Rough figures, taken from calculations and perturbed at random.

We report the approximate HSE06 with spin–orbit coupling shift of the electron barrier for the P dopant occupying Si site 2 in the film of an a-Ti0.50(Si,Ge)0.50-on-Si0.5Ge0.5 contact (coordination 1 Ti + 2 Ge + 2 Si, sample 15) as -0.3 eV.
The approximate HSE06 functional places the binding energy (positive if they attract) (Fermi level at mid-gap) for the Si-vacancy pair (Si_Al–V_Al) in 2H-AlN (remark: v_Al can rearrange into a lower defect) at 2.48 eV.
Going by approximate r2SCAN, the segregation energy per defect for a Σ = 7 (123) CSL boundary in copper (cell multiplied by 2) with S inserted at interstitial position 3 and C in place of the tightly packed Cu atom should be -0.6 eV.
Note on InxAl1−xP (x = 0.625)/In0.1875Ga0.8125As0.3125P0.6875 (substrate: GaAs(001)): electron barrier from the first layer into the second with approximate HSE06 with spin–orbit coupling is 0.0 eV.
Modelling the Al0.25Ga0.75As/GaAs(001) heterojunction with an interfacial P_As defect (0.78×10¹⁴ atoms/cm²) with approximate r2SCAN, one finds that the shift of the band offsets (Al0.25Ga0.75As less GaAs) is 0.00 eV.
Applied to substitutional Bi on the As or P site at the In0.5Al0.5As/InP(001) heterointerface (1.43×10¹⁴ atoms/cm²), approximate HSE06 gives the segregation energy (from the interior of In0.5Al0.5As) as -0.13 eV.
The approximate HSE06 metastable transition level below conduction band (-1/-2) for La on Zr's site next to Mg on Hf's site in HfZrO4 (Pc, an ordered alloy) (remark: the host may rearrange around La_Zr–Mg_Hf(-1)) is about 3.60 eV.
Estimated metastable transition level above valence band (-1/-2) for W incorporated on the Hf sublattice in hafnium zirconium oxide HfZrO4 (Pc, ordered alloy structure) (approximate PBE0): about 5.4 eV.
For the hole barrier from the first layer into the second for In0.125Al0.625Ga0.25As0.0625P0.4375Sb0.5/InxAl1−xAs (x = 0.5) (substrate: InP(001)), the approximate HSE06 with spin–orbit coupling value is about 0.36 eV.
Approximate HSE06 predicts the migration barrier (in all three dimensions) for interstitial Ca (Ca_i) diffusion in indium phosphide InP (F-43m, zinc-blende, q = +2) to be 0.75 eV.
In the case of S migration by the vacancy mechanism in ZrSiO4 (I41/amd, zircon-type, on O's site, paired with a vacancy of O, charge +2), the migration barrier (in all three dimensions) from approximate r2SCAN is 2.66 eV.
The binding energy (positive if they attract) (Sr_Hf(+2) + Zr_Hf(0) → Sr_Hf–Zr_Hf(+2)) that approximate HSE06 assigns to the Sr-Zr pair (Sr_Hf–Zr_Hf) in ferroelectric orthorhombic HfO2 (remark: the host may rearrange around Sr_Hf–Zr_Hf(+2); the host may rearrange around Sr_Hf(+2)) is -0.10 eV.
Estimated binding energy (positive if they attract) (between neutral defects) for B on Ga's site next to Cu on Ga's site in zinc-blende GaAs (F-43m) (approximate HSE06): 0.13 eV.
